Surrogate-model predictions

ML-estimated r²SCAN+rVV10 gives Ce(111) on ZrO₂(111) (baddeleyite structure) (remark: this method failed a lab check: a work of adhesion's change between two substrates) an ideal work of separation (W_sep) of 1.78 J m⁻².

ML-estimated r²SCAN+rVV10 gives cubic LaCd(100)/rhombohedral La₄Ti₃O₁₂(10-14) (remark: this method failed a lab check: work of separation) a separation work of 1.71 J m⁻².

ML-estimated r²SCAN+rVV10 gives tetragonal CdSnP₂(100)/chalcopyrite MgGeAs₂(001) a separation work of 1.38 J m⁻².

ML-estimated r²SCAN+rVV10 predicts that cubic Fe(110)/orthorhombic Pb₃O₄(100) (remark: this method failed a lab check: work of separation) has a separation work of 2.98 J m⁻².

ML-estimated r²SCAN+rVV10 predicts that Pnma Ca2Si(001) on R-3c AlF3(01-12) has a separation work of 0.77 J m⁻².

ML-estimated r²SCAN+rVV10 gives I4/mmm In(110) on Fm-3m RbCl(100) (remark: this method failed a lab check: work of separation) a separation work of 0.25 J m⁻².

ML-estimated r²SCAN+rVV10 predicts that hexagonal SrPd₅(10-10)/L12 CuAu₃(110) has a separation work of 2.98 J m⁻².

ML-estimated r²SCAN+rVV10 gives Ga(010) on NbN(110) (rock salt structure) (remark: this method has passed no lab check, and failed one on pairs that react) an ideal work of separation (W_sep) of 2.56 J m⁻².

ML-estimated r²SCAN+rVV10 gives bcc W(110)/cubic CaTe(100) (remark: this method failed a lab check: work of separation) a separation work of 1.34 J m⁻².

ML-estimated r²SCAN+rVV10 gives Os(0001) on VB(101) (CrB structure) (remark: this method has passed no lab check, and failed one on pairs that react) an ideal work of separation (W_sep) of 4.72 J m⁻².

ML-estimated r²SCAN+rVV10 predicts that Ir(001) on TiSi2(001) (C54 structure) (remark: this method has passed no lab check, and failed one on pairs that react) has an ideal work of separation (W_sep) of 5.56 J m⁻².

ML-estimated r²SCAN+rVV10 predicts that R-3c InF3(0001) on P-3m1 CaCd2P2(10-11) has a separation work of 0.81 J m⁻².

ML-estimated r²SCAN+rVV10 predicts that fcc Ag(100)/c-BN(100) (remark: this method failed a lab check: work of separation) has a separation work of 1.12 J m⁻².

ML-estimated r²SCAN+rVV10 predicts that Fm-3m NbC(100) on I41/a CaMoO4(001) (remark: this method failed a lab check: work of separation) has a separation work of 0.8 J m⁻².

ML-estimated r²SCAN+rVV10 predicts that cubic Fe(110)/cubic Ca₃SnO(100) (remark: this method failed a lab check: work of separation) has a separation work of 1.13 J m⁻².

ML-estimated r²SCAN+rVV10 gives orthorhombic Ta₅B₆(010)/tetragonal CuAu(101) a separation work of 4.02 J m⁻².